Wherever a method is named below, the value is a machine-learned estimate of what it would give, not a calculation or measurement. Some random noise has been added.

Question: For the Mo(110)-on-Pd2Si(10-11) (Fe2P type) interface carrying 10.6 H atoms per square nanometre (remark: this method has passed no lab check, and failed one on pairs that react), what is the work of separation in surrogate r²SCAN+rVV10? Answer: 2.0 J m-2.
For the SrSi/Ge(100) heterointerface hosting substitutional Sn on the Ge site (remark: an idealized interface), surrogate r²SCAN gives the interfacial segregation energy as -0.4 eV.
For the centre in 1L-WS2 resulting from the capture of one C atom adsorbed on the sheet by a vacancy on the W sublattice, surrogate HSE06 gives the pair binding strength (energy by which the neutral pair lies below its separate neutral constituents) as 2.48 eV.
The surrogate HSE06 value of the pairing energy (neutral defects, positive = bound) for a Pd–F defect pair (Pd_i–F_As) in B3 aluminium arsenide is 2.00 eV.
Result for the Te_Ge–Br_Ge center in α-Ge, surrogate HSE06 level, pair binding energy (positive = bound) for neutral pair from neutral constituents: about 1.8 eV.
Surrogate r²SCAN | interstitial Ti at the interface between Y and Ge(100) (remark: an idealized interface) | solute segregation energy (energy with the dopant at its preferred interface site less that with it in the semiconductor) | -2.94 eV
The table lists the surrogate r²SCAN relaxed adhesion energy (work per area to split the interface, minimized over which surface keeps the impurity) for the Li(110)/HfC(110) (rock salt type) boundary decorated with Cl at 0.86 monolayer coverage (remark: not checked against measurements) as 2.2 J m-2.
As for an interstitial Cl atom paired with a substitutional Zr atom in diamond cubic Si, the binding energy (positive means attraction) for neutral defects with surrogate HSE06 comes out at 2.3 eV.
System: the ZrSi (FeB type)/Si(110) interface with Ga on the Si sublattice (remark: an idealized interface); functional: surrogate r²SCAN; segregation energy (negative when the best interface site is more stable than a site inside the semiconductor): -0.7 eV.
If surrogate r²SCAN is used for substitutional In on the Si site at the interface that Si(111) forms with CrGe (remark: an idealized interface), the resulting best-site segregation energy is about -1.4 eV.
The table lists the surrogate HSE06 binding energy (positive if they attract) (between neutral defects) for an Au_i-Cl_i pair in diamond-cubic Ge (Fd-3m) as 0.8 eV.
The surrogate r²SCAN+rVV10 result for the relaxed separation energy per unit area of an overlayer of TiN(001) on VB(101) (CrB type) with Mg impurities at 4.4e14 cm⁻² at the buried interface (remark: this method has passed no lab check, and failed one on pairs that react) is 2.1 J m-2.
Surrogate HSE06 binding energy Eb for neutral pair from neutral constituents (positive means attraction) for the Zr_{i}–Cl_{Ge} complex in Ge: 2.3 eV.
In the surrogate HSE06 description of the Cl_i defect attached to a vacancy whose nearest neighbours include two In in diamond-cubic germanium (No. 227), the interstitial binding energy (relative to the existing neutral cluster and a distant neutral interstitial, positive if bound) is 2.67 eV.
With surrogate HSE06, the binding energy (positive if they attract) (between neutral defects) for the boron–carbon complex (BGe–CSi) in zinc-blende SiGe (an ordered alloy) is -0.2 eV.
We consider the complex formed by substitutional Re on the Ge site and substitutional Pd on the Ge site (Re_Ge–Pd_Ge) in zinc-blende SiGe (an ordered alloy), for which the surrogate HSE06 binding energy (positive if they attract) (between neutral defects) is about 0.4 eV.
Note on the germanium–selenium complex (Ge_Si–Se_Si) in diamond cubic silicon: E_b (positive = bound) for neutral defects with surrogate HSE06 is about 0.2 eV.
